Compound & Symmetry & Case & Method & Remark & Result \\
\hline
Ca7Zr2Hg3Pb3O18 & P2/m, #10 & - & ML-r²SCAN+U and HSE06 & - & refractive index 2.1 \\
Ca(111) on BaF2(111) (fluorite structure) & - & - & ML-r²SCAN+rVV10 & this method failed a lab check & work of adhesion (at most twice the metal's surface energy) 0.5 J/m² \\
Ba7Zr(BO3)6 & R-3, #148 & N incorporated on the O sublattice & ML-hybrid DFT (HSE06) & further charges may be stable & transition level below conduction band (+1/0) 5.1 eV \\
Mg6AuMn & I4/mmm, #139 & - & ML-DFT (r2SCAN) & - & sunlight absorbed by an opaque piece 21 % \\
BaCaZn2P4O14 & P21/m, #11 & - & ML-DFT (r2SCAN) & - & mean longitudinal polar phonon 51 meV \\
V3Ta3Te8 & R-3m, #166 & - & ML-DFT (r2SCAN) & - & formation energy with spin-orbit coupling -0.4 eV/atom \\
Cs4HfSe4 & I-42m, #121 & - & ML-DFT (r2SCAN) & - & largest harvesting figure 0.4 GPa \\
GaRe2 & Fd-3m, #227 & - & ML-DFT (r2SCAN) & - & plasmonic quality −ε1/ε2 at 633 nm 0.0 \\
BaZr(AsO4)2 & C2/m, #12 & - & ML-DFT (r2SCAN) & - & highest polar longitudinal frequency 961 cm-1 \\
CeIFCl & Imm2, #44 & - & ML-r²SCAN+rVV10 & - & formation energy with spin-orbit coupling -3.0 eV/atom \\
Sr2La2Ni2TeIrO12 & P-1 & - & ML-r²SCAN+U & - & log moment slope with log volume 0.1 \\
La8AlNi4Sn7 & Immm, #71 & - & ML-DFT (r2SCAN) & - & cohesive energy 4.6 eV/atom \\